CaRuO3 (space group P-1), (10-2) surface; ML-r2SCAN; specific surface energy 1.13 J m-2
cubic Ca6V3Se4S2 (space group P-43m); ML-rev-vdW-DF2; formation energy from the elements -1.36 eV/atom
K2O2P (space group Fmmm); ML-r²SCAN+rVV10; me* 1.96 m0
hexagonal Nb5ON4 (space group P6_3/mmc), neutral O vacancy, O-rich chemical potentials; ML-r2SCAN; formation enthalpy 4.30 eV
amorphous AlBYOxNy (Al:B:Y = 56:30:14, O:N = 50:50); ML-r²SCAN+rVV10 (remark: a learned potential made the glass); elastic modulus 147 GPa
BaPdS2 (110) with an Al (100) overlayer; ML-r²SCAN+rVV10 (remark: this method failed a lab check); ideal work of separation (W_sep) 0.87 J m-2
Sc2AgGa (space group Fm-3m); ML-r2SCAN; average linear thermal expansion coefficient at 300 K 13.6 ppm/K
amorphous Si49Mn39Zn12 oxynitride with 38% N; ML-r²SCAN+rVV10 (remark: a learned potential made the glass); formation energy relative to the pure elements -1.90 eV/atom
amorphous SiBaTiOxNy (Si:Ba:Ti = 72:16:12, O:N = 59:41); ML-r²SCAN+rVV10 (remark: a learned potential made the glass); mass density 3.41 g/cm3
Ca2MoGeO6 (space group P21/c); ML-r²SCAN+U (remark: without LO-TO splitting); highest optical phonon frequency at Γ 771 cm-1
orthorhombic Ti8Zn9Ir3Pd3Rh9 (space group F222); ML-r2SCAN; bulk modulus B0 200 GPa
amorphous Hf41S42Si17; ML-r²SCAN+rVV10 (remark: a learned potential made the glass); formation energy relative to the pure elements -1.19 eV/atom